formula  symmetry  method  bulk modulus B [GPa]
AlIn2Mn5  I4/mmm, No. 139  ML-r2SCAN  77